A fitted model's guesses for possibly hypothetical materials (not simulated directly).

Q: What does ML-r2SCAN give for Ta6Mo5Zn (Immm)?
A: The interband imaginary permittivity ε″ at 1.25 eV is 42.5.

Q: What does ML-r2SCAN+rVV10 give for monoclinic DyO2H2Cl (P2_1/m) (remark: 4f levels left out)?
A: The estimated minimum direct band gap is 5.32 eV.

Q: What does ML-r2SCAN+rVV10 give for tetragonal PtLaCaGe (P4/n)?
A: The average interband ε₂ between 800 and 2500 nm is 25.3.

Q: What does ML-r2SCAN+rVV10 give for Tl4SnSe3 (P4/ncc)?
A: The estimated minimum direct band gap is 0.51 eV.